Surrogate-model predictions

| formula | system | method | result |
|---|---|---|---|
| c-In2O3 | Be on the In sublattice in the first coordination shell of the F_i defect | ML-HSE06 | binding energy evaluated at the conduction band's bottom -0.22 eV |
| 4H-SiC | nearest-neighbor pair of oxygen in place of one carbon atom and indium on the carbon site | ML-HSE06 | E_B (neutral) 2.25 eV |